Estimates for ideal, clean interfaces

[estimated r²SCAN+rVV10] NbGa3(001) on a ZnGa2Se4(100) substrate (remark: this method failed a lab check: work of separation): work of separation = 1.2 J/m²
[estimated r²SCAN+rVV10] Ti2InN(0001) on an YScO3(110) substrate (remark: this method failed a lab check: work of separation): work of separation = 2.2 J/m²
[estimated r²SCAN+rVV10] Cu2HgSiSe4(010) on a Bi2O2Se(101) substrate: work of separation = 0.4 J/m²
[estimated r²SCAN+rVV10] MgPd(100) on a CrB4(100) substrate: work of separation = 3.3 J/m²
[estimated r²SCAN+rVV10] NbPd3(112) on a RbErS2(10-14) substrate (remark: this method failed a lab check: work of separation): work of separation = 1.2 J/m²
[estimated r²SCAN+rVV10] Pt(100) on a VRh3(100) substrate: work of separation = 5.7 J/m²
[estimated r²SCAN+rVV10] IrGe(011) on a Cu3Sn(100) substrate: work of separation = 2.4 J/m²
[estimated r²SCAN+rVV10] PtSi(100) on a Ti2InN(0001) substrate: work of separation = 4.5 J/m²
[estimated r²SCAN+rVV10] hexagonal BN(0001) on a DyCl3(010) substrate: work of separation = 0.2 J/m²
[estimated r²SCAN+rVV10] TiAl3(112) on a WS2(0001) substrate (remark: this method failed a lab check: work of separation): work of separation = 0.6 J/m²
[estimated r²SCAN+rVV10] CaB2O4(001) on a ZnTe(110) substrate: work of separation = 0.4 J/m²
[estimated r²SCAN+rVV10] I4/mmm SnF4(001) on P4mm BaTiO3(100): work of separation = 0.7 J/m²